Surrogate-model predictions

We ran ML-r2SCAN+rVV10 on a film of HfS2(0001) (P-3m1) on SiC(100) (F-43m) and found that its separation work is 1.4 J m⁻². When P4/mmm BaNb4O6(001) on P6/mmm CoSn(10-10) is calculated with ML-r2SCAN+rVV10, the separation work is 1.4 J m⁻². When a film of ZrN(100) (Fm-3m) on HfO2(001) (P42/nmc) is calculated with ML-r2SCAN+rVV10 (remark: this method failed a lab check: work of separation), the separation work is 2 J m⁻². We ran ML-r2SCAN+rVV10 on a film of CaCd2As2(0001) (P-3m1) on K3P(0001) (P63/mmc) and found that its separation work is 0.8 J m⁻². We ran ML-r2SCAN+rVV10 on I-4 Ni3P(110) on P6/mmm YGa2(0001) and found that its separation work is 3 J m⁻². We ran ML-r2SCAN+rVV10 on a film of MgCu2(110) (Fd-3m) on Mo5Si3(110) (I4/mcm) and found that its separation work is 3.5 J m⁻². We ran ML-r2SCAN+rVV10 on P6/mmm MgB2(0001) on P-4m2 AlInP2(112) [zincblende (110)] (remark: this method failed a lab check: work of separation) and found that its separation work is 2.1 J m⁻². We ran ML-r2SCAN+rVV10 on a film of TbMg(110) (Pm-3m) on MgGeN2(100) (Pna21) (remark: this method failed a lab check: work of separation) and found that its separation work is 2.3 J m⁻². We ran ML-r2SCAN+rVV10 on P63/mmc PdTe(10-11) on I4/mmm Rb2HgO2(001) (remark: this method failed a lab check: work of separation) and found that its separation work is 0.3 J m⁻². We ran ML-r2SCAN+rVV10 on a film of ZrH2(112) (I4/mmm) on Nb4O5(100) (P42/nmc) and found that its separation work is 4 J m⁻². When a film of NaAlF4(010) (Cmcm) on B(11-20) (R-3m) is calculated with ML-r2SCAN+rVV10, the separation work is 0.6 J m⁻². When a film of Cs(100) (Im-3m) on AlSb(100) (F-43m) is calculated with ML-r2SCAN+rVV10 (remark: this method failed a lab check: work of separation), the separation work is 1.3 J m⁻². We ran ML-r2SCAN+rVV10 on Fm-3m CoSi2(111) on P63/mmc Na3As(0001) (remark: this method failed a lab check: work of separation) and found that its separation work is 0.9 J m⁻². We ran ML-r2SCAN+rVV10 on a film of Si3N4(0001) (P63/m) on AgScSe2(10-10) (P-3m1) and found that its separation work is 1.7 J m⁻². We ran ML-r2SCAN+rVV10 on a film of Cu(110) (Fm-3m) on TiAl3(101) (I4/mmm) and found that its separation work is 3.7 J m⁻². When I4/mmm Bi2O2Te(101) on P63mc KSnAs(10-10) is calculated with ML-r2SCAN+rVV10, the separation work is 0.7 J m⁻². We ran ML-r2SCAN+rVV10 on P63/mmc Er(0001) on Fm-3m NbN(100) and found that its separation work is 3 J m⁻². When a film of Hf5Al3N(0001) (P63/mcm) on Si(111) (Fd-3m) is calculated with ML-r2SCAN+rVV10 (remark: this method failed a lab check: work of separation), the separation work is 3.7 J m⁻². We ran ML-r2SCAN+rVV10 on a film of Ag3Sn(100) (Pmmn) on GeTe(110) (Fm-3m) (remark: this method failed a lab check: work of separation) and found that its separation work is 0.9 J m⁻². When a film of TiSi2(001) (Fddd) on Ti2AlC(0001) (P63/mmc) is calculated with ML-r2SCAN+rVV10, the separation work is 4.3 J m⁻². When a film of RbSmS2(10-14) (R-3m) on AgAlTe2(110) (I-42d) is calculated with ML-r2SCAN+rVV10, the separation work is 0.5 J m⁻². When a Pt3Sn(111) coating on WC-terminated W2C(110) is calculated with ML-r2SCAN+rVV10 (remark: this method has passed no lab check, and failed one on pairs that react), the ideal work of separation (W_sep) is 3.7 J m⁻². We ran ML-r2SCAN+rVV10 on P63/mmc Sr(0001) on Pnma LaRhO3(110) (remark: this method failed a lab check: work of separation) and found that its separation work is 3.1 J m⁻². When P63/mmc Ti2AlN(0001) on P-3m1 CaO2H2(0001) is calculated with ML-r2SCAN+rVV10 (remark: this method failed a lab check: work of separation), the separation work is 0.5 J m⁻². We ran ML-r2SCAN+rVV10 on a RuAl(110) coating on Ta-terminated Ta2N(10−11) (remark: this method has passed no lab check, and failed one on pairs that react) and found that its ideal work of separation (W_sep) is 4.6 J m⁻². When a film of Ag(100) (Fm-3m) on Mn3Ga(001) (I4/mmm) is calculated with ML-r2SCAN+rVV10, the separation work is 2.6 J m⁻². When Cc Cu2SiSe3(010) on P21/m In6S7(101) is calculated with ML-r2SCAN+rVV10, the separation work is 0.4 J m⁻². We ran ML-r2SCAN+rVV10 on Pm-3m TmIn3(111) on P63mc ZnO(0001)A (remark: this method failed a lab check: work of separation) and found that its separation work is 2.9 J m⁻². We ran ML-r2SCAN+rVV10 on a film of Hf3AlN(010) (Cmcm) on ThGe(100) (Fm-3m) and found that its separation work is 2.8 J m⁻². When a film of CrO2(100) (P42/mnm) on Mg2V2O7(001) (P-1) is calculated with ML-r2SCAN+rVV10 (remark: this method failed a lab check: work of separation), the separation work is 1.2 J m⁻². We ran ML-r2SCAN+rVV10 on a film of SmRh(111) (Pm-3m) on Ag(100) (Fm-3m) and found that its separation work is 2.5 J m⁻². When Hf(0001) on BaO-ended BaTiO3(001) (cubic perovskite structure) is calculated with ML-r2SCAN+rVV10 (remark: this method failed a lab check: a work of adhesion's change between two substrates), the ideal work of separation (W_sep) is 1.4 J m⁻².